| Compound | Symmetry | System | Method | Remark | Result |
|---|---|---|---|---|---|
| ScNiSb | F-43m, #216 | temperature: 300 | ML-r2SCAN | - | Tr(κL)/3 of the isotopically pure material at 300 K (BTE, r2SCAN functional) 16 W/m·K |
| Zr4Zn5Al9 | Cmm2 | Al and Zn on each other's sites, charge: 0 | ML-r2SCAN | - | energy cost of swapping two nearby atoms 0.1 eV |
| interface of Ba0.5Pb0.5Zr0.5Hf0.5O3 with sodium antimonate on SrTiO3(001) | - | - | an ML model of a dielectric-dependent hybrid + spin-orbit coupling | this method failed a lab check | valence band lineup (Ba0.5Pb0.5Zr0.5Hf0.5O3 measured from NaSbO3) 1.4 eV |
| Ba2ZrSe4 | P2_1/m, #11 | - | ML-r²SCAN+rVV10 | - | formation energy per atom -2.0 eV atom⁻¹ |
| Ca2Bi2Se5 | P-3m1, #164 | Li_Ca | ML-r²SCAN+rVV10 with HSE06 band edges | further charges may be stable | (0/1+) donor level above the valence band 0.0 eV |
| InGa2N3 | P-1 | In on Ga's site, in the growth that favours it most | ML-r²SCAN with HSE06 band edges | further charges may be stable | defect formation enthalpy with the Fermi energy at midgap 0.4 eV |
| Ba3Ca3CoB2N7 | Cm, #8 | - | ML-r2SCAN | - | hole effective mass 4 m₀ |
| Sc2AlIn9Sb12 | Amm2, #38 | migration of the In vacancy, ion charge: 3, path: the easiest | ML-r²SCAN+rVV10 on a learned potential's paths | - | migration energy barrier 1.1 eV |
| LuCu2Ag | P63/mmc | - | ML-r2SCAN | - | formation energy per atom -0.2 eV atom⁻¹ |
| CrNi5Pt6 | R-3m | - | ML-r2SCAN | - | intraband plasma frequency 4.9 eV |
| Ta3Nb3Ga5Ir21 | Pmma, #51 | - | ML-r2SCAN | - | predicted Eg 0.0 eV |
| Rb4W3Mo3O20 | P1, #1 | - | ML-HSE06 | - | predicted Eg 4.4 eV |
| BaZn11Ni2Ge2 | P2, #3 | - | ML-r2SCAN | - | intraband plasma frequency 3.7 eV |
| melt-quenched amorphous Si-Ge-B-O (cation ratio Si:Ge:B = 83:13:4) | - | - | ML-r2SCAN | a learned potential made the glass | total dielectric constant (electronic + ionic) 3.9 |
| interface of LaY0.5Sc0.5O3 with BiAlO3 on Ba0.5Pb0.5ZrO3(001) | - | - | an ML model of a dielectric-dependent hybrid + spin-orbit coupling | this method failed a lab check | valence band lineup (LaSc0.5Y0.5O3 measured from BiAlO3) -0.7 eV |
| interface between thallium(0001) and strontium orthotitanate (001) (K2NiF4 structure) | - | - | ML-r²SCAN+rVV10 | this method failed a lab check | interfacial cleavage energy 0.6 J m⁻² |
| ZrSrO | Cmcm | - | ML-r2SCAN | - | formation energy per atom -2.0 eV atom⁻¹ |
| h-BN monolayer supported on Pt3Sn(111) | - | - | ML-r²SCAN+rVV10 | - | work per unit area to rigidly separate the interface 0.4 J m⁻² |
| Ta3Te2 | Aem2, #39 | V_Ta×, Ta-rich limit | ML-r2SCAN | - | formation energy E_f 2.6 eV |
| monoclinic Pt3Si(10-1)/tetragonal lanthanum oxychloride (001) junction | - | - | ML-r²SCAN+rVV10 | this method failed a lab check | work of separation (WoS) 0.4 J m⁻² |
| K2GeAs2(011) | Ibam, #72 | from the bulk band edges | ML-HSE06 | - | valence band maximum below the vacuum level 3.4 eV |
| Ir6W(100) | P-1, #2 | - | ML-RPBE | - | energy of hydrogen adsorption with the revised Perdew–Burke–Ernzerhof (RPBE) functional -0.5 eV |
| La3AsTe3 | P2_1/m, #11 | - | ML-r²SCAN+rVV10 | - | bulk modulus K 39 GPa |
| CaSc5Bi6 | C2/m, #12 | - | ML-r²SCAN+rVV10 | - | bulk modulus K 60 GPa |
| interface between Pt3Sn(111) and titanium dioxide (101) (anatase structure) | - | - | ML-r²SCAN+rVV10 with HSE06 band edges | - | n-type SBH 0.4 eV |
| interface of In0.125Ga0.875As0.125Sb0.875 with Al0.4375Ga0.5625As0.75Sb0.25 on InAs0.25P0.75(001) | - | - | ML-HSE06 + spin-orbit coupling | this method failed a lab check | conduction band lineup (Al0.4375Ga0.5625As0.75Sb0.25 measured from In0.125Ga0.875As0.125Sb0.875) 0.0 eV |
| cobalt on top of O-terminated diamond(001) | - | - | ML-r2SCAN | - | interfacial energy per unit area (γ_int) -0.1 J m⁻² |
| hexagonal zirconium diboride (0001)/cubic magnesium sulfide (100) stack | - | - | ML-r²SCAN+rVV10 with HSE06 band edges | this method failed a lab check | n-type SBH 0.3 eV |
| FrH13AuC5BrN4 | P-1, #2 | - | ML-r²SCAN+rVV10 | - | hole effective mass 2.5 m₀ |
| Ti15Bi3Sb4P4O29 | I4/mmm, #139 | - | ML-r2SCAN | without LO-TO splitting | top zone-centre optical mode 876 cm⁻¹ |
| Mg3Fe20P6(110) | Fm-3m, #225 | - | ML-RPBE | - | energy of hydrogen adsorption with the revised Perdew–Burke–Ernzerhof (RPBE) functional -0.7 eV |
| interface of potassium tantalate with Sr0.5Ba0.5ZrO3 on PbZrO3(001) | - | - | an ML model of a dielectric-dependent hybrid + spin-orbit coupling | this method failed a lab check | conduction band lineup (Ba0.5Sr0.5ZrO3 measured from KTaO3) 1.6 eV |